Estimated by a model fitted to DFT

compound & theory & remark & result \\
\hline
Ti₈C₅ (011̄2) (R3̄m) on top of CuCrO₂ (11̄02) (R3̄m) & estimated r2SCAN+rVV10 & this method failed a lab check: work of separation & ideal work of separation (W_sep) 2.6 J m⁻² \\
TbMg (100) (Pm3̄m) on top of Cu₃VSe₄ (100) (P4̄3m) & estimated r2SCAN+rVV10 & this method failed a lab check: work of separation & ideal work of separation (W_sep) 2.3 J m⁻² \\
Ti₅Al₂C₃ (0001) (R3̄m) on top of MgTiO₃ (0001) (R3̄) & estimated r2SCAN+rVV10 & this method failed a lab check: work of separation & ideal work of separation (W_sep) 3.5 J m⁻² \\
Fm-3m PtSn2(110) on I4/mmm BaO2(001) & estimated r2SCAN+rVV10 & this method failed a lab check: work of separation & ideal work of separation (W_sep) 0.5 J m⁻² \\
I4/mcm CuAl2(110) on P3121 GeO2(01-11) & estimated r2SCAN+rVV10 & this method failed a lab check: work of separation & ideal work of separation (W_sep) 2.7 J m⁻² \\
YSi (111) (Cmcm) on top of Ca₃GeO (121) (Imma) & estimated r2SCAN+rVV10 & this method failed a lab check: work of separation & ideal work of separation (W_sep) 1.1 J m⁻² \\
Cu (111) (Fm3̄m) on top of ZnGeAs₂ (100) (I4̄2d) & estimated r2SCAN+rVV10 & this method failed a lab check: work of separation & ideal work of separation (W_sep) 1.7 J m⁻² \\
YI₃ (0001) (R3̄) on top of YOF (011̄2) (R3̄m) & estimated r2SCAN+rVV10 & - & ideal work of separation (W_sep) 0.3 J m⁻² \\
Pnma IrSi(011) on P21/c Pb2O3(10-2) & estimated r2SCAN+rVV10 & this method failed a lab check: work of separation & ideal work of separation (W_sep) 2.4 J m⁻² \\
R32 Ni3Se2(01-12) on Im-3m Ir3Ge7(110) & estimated r2SCAN+rVV10 & - & ideal work of separation (W_sep) 1.9 J m⁻² \\
PaN (111) (Fm3̄m) on top of NiSi₃P₄ (102) (I4̄2m) & estimated r2SCAN+rVV10 & this method failed a lab check: work of separation & ideal work of separation (W_sep) 2.8 J m⁻² \\
SrAgP (101̄0) (P6₃/mmc) on top of Ca₂Si (001) (Pnma) & estimated r2SCAN+rVV10 & - & ideal work of separation (W_sep) 1 J m⁻² \\
I4/mcm W2B(101) on Pm-3m ZrRu(100) & estimated r2SCAN+rVV10 & - & ideal work of separation (W_sep) 5.6 J m⁻² \\
TbPO₄ (110) (I4₁/amd) on top of PtS (110) (P4₂/mmc) & estimated r2SCAN+rVV10 & - & ideal work of separation (W_sep) 0.6 J m⁻² \\
Ir(111) on Ti-ended Ti2AlC(0001) (211 MAX structure) & estimated r2SCAN+rVV10 & this method has passed no lab check, and failed one on pairs that react & separation work 6.2 J m⁻² \\
Au(111) on SnO(001) (litharge structure) & estimated r2SCAN+rVV10 & this method failed a lab check: a work of adhesion's change between two substrates & separation work 1.1 J m⁻² \\
Ta₂C (0001) (P3̄m1) on top of YMg (111) (Pm3̄m) & estimated r2SCAN+rVV10 & - & ideal work of separation (W_sep) 2.8 J m⁻² \\
F-43m InAs(100) on F-43m ScPtSb(100) & estimated r2SCAN+rVV10 & - & ideal work of separation (W_sep) 1.9 J m⁻² \\
Nb₅Se₄ (110) (I4/m) on top of MgBr₂ (0001) (P3̄m1) & estimated r2SCAN+rVV10 & this method failed a lab check: work of separation & ideal work of separation (W_sep) 0.2 J m⁻² \\
I4/m Nb5Te4(100) on Fm-3m Cs2SnCl6(110) & estimated r2SCAN+rVV10 & this method failed a lab check: work of separation & ideal work of separation (W_sep) 0.4 J m⁻² \\
Fm-3m HoTe(100) on Fm-3m Pt(110) & estimated r2SCAN+rVV10 & - & ideal work of separation (W_sep) 3.2 J m⁻² \\
ZrN (100) (Fm3̄m) on top of HfB₁₂ (100) (Fm3̄m) & estimated r2SCAN+rVV10 & - & ideal work of separation (W_sep) 2.9 J m⁻² \\
YSi₂ (101̄0) (P6/mmm) on top of ThO₂ (110) (Fm3̄m) & estimated r2SCAN+rVV10 & this method failed a lab check: work of separation & ideal work of separation (W_sep) 0.7 J m⁻² \\
BaNb₄O₆ (100) (P4/mmm) on top of Nb (110) (Im3̄m) & estimated r2SCAN+rVV10 & - & ideal work of separation (W_sep) 3.3 J m⁻² \\